{"formula": "hcp Cs (0001) surface", "xc": "ML-DFT (r2SCAN)", "work function Φ [eV]": 2.05}
{"formula": "ScO(OH)", "sg": "I4/m", "xc": "ML-r²SCAN+rVV10", "mh* [mₑ]": 2.45}
{"formula": "Mg14ZnAl (10-11) surface", "sg": "P-6m2", "xc": "ML-DFT (r2SCAN)", "ΔE_O* (r2SCAN) [eV]": -2.21}
{"formula": "Mg4Zn2SnIr3 (010) surface", "sg": "P-1", "xc": "ML-DFT (r2SCAN)", "surface energy σ [J/m^2]": 1.15}